Estimates for ideal, clean interfaces

compound & functional & work of separation [J/m²] \\
\hline
orthorhombic AuSn$_{4}$ (010)/cubic AuZn (100) & estimated r²SCAN+rVV10 & 1.74 \\
cubic GaAs (110)/tetragonal InGaP$_{2}$ (112) [zincblende (110)] & estimated r²SCAN+rVV10 & 1.77 \\